Neural-network predictions.

crystal, space group, theory, remark, result
amorphous Ti49B42Li9 oxide, -, ML-r2SCAN+rVV10, a learned potential made the glass, Young's modulus 82 GPa
ScZrNi10, Pmmm, ML-r2SCAN, -, predicted band gap 0.0 eV